Estimates, from a fitted model

IIRC the ML-estimated melting point of Si5Se4 is around 1402 K. IIRC the ML-estimated melting point of AuSI is around 623 K. IIRC the ML-estimated melting point of monoclinic gold(III) iodide (No. 14) is around 486 K. IIRC the ML-estimated melting point of In₂CoSe₃I is around 1168 K.